Estimates, from a fitted model

Columns: ML-estimated bandgap [electronvolts]; ML-estimated heat conductivity [W/(m K)]; ML-estimated H_V [GPa]; ML-estimated heat of formation [eV atom⁻¹]
Cu1.15Cd1.1Na0.8Sn0.96Se4 (I-4) = 1.14 1.24 1.62 -0.60
Sn0.9Ge0.1Se = 0.84 0.90 0.83 -0.43
SmTlS2 (R-3m) = 2.04 1.23 1.70 -1.65
GdMgSbTe = 1.20 1.64 2.53 -1.15
Al0.9Ga0.1As0.56N0.44 = 1.71 5.7 7.5 -0.81
Cd0.9Mg0.1Se (F-43m) = 1.95 3.06 1.01 -0.77
Ca2HfGeTe5 = 0.87 0.79 1.92 -1.14
Ga1.7Sb0.3Te0.03 = 0.71 9.0 2.75 -0.08
SnIn4Ba3Lu6S19 = 2.23 0.90 3.20 -1.74
Rb3BaSm3HgSe8 = 2.35 0.64 1.55 -1.77
AlRbTe2 = 2.61 1.12 0.95 -0.97
In1.71Ga0.29HgSe4 = 1.48 1.05 1.60 -0.55
Cs2YGaSi4O12 = 6.49 1.77 6.9 -3.06
MgGeP2 (I-42d) = 2.08 21.3 8.0 -0.41
Rb2AgAuF6 = 2.22 1.03 1.93 -1.92
Na2CdSnSe4 = 2.08 0.87 1.07 -0.84